ML estimates for known or invented materials (not first-principles results).

- Ge2TeS (P21/m): ML-HSE06 high-frequency dielectric constant ε∞ 19.8
- a-ZrO2–crystalline Ti3Au interface: ML-r2SCAN (remark: a learned potential made the glass) work of adhesion Wad for rigid separation 4.29 J/m^2